# Predictions of a model fitted to DFT for materials that may not exist

Crystal & Symmetry & Method & Optical permittivity ε_opt \\
\hline
SrCa2SnSe4 & P2/m & ML-hybrid DFT (HSE06) & 6.4 \\